# Values estimated by a neural network (not simulated directly)

We ran ML-RPBE on a (20-1)-oriented As<sub>7</sub>PO<sub>20</sub> surface (C2/m) and found that its adsorption energy of H by RPBE is -0.7 eV. When Zr<sub>3</sub>Mn<sub>3</sub>Zn<sub>4</sub>Au<sub>2</sub> (I4/mcm) is calculated with ML-LDA, the shear modulus is 60 GPa. We ran ML-r2SCAN on SrHoCuSeS<sub>2</sub> (Cmcm) and found that its electronic permittivity is 6.1. When the cubic perovskite KTaO<sub>3</sub>(110)/rhombohedral LiRhO<sub>2</sub>(10-14) heterointerface is calculated with ML-r2SCAN+rVV10 with HSE06 band edges, the valence offset (film less substrate) is -2.3 eV.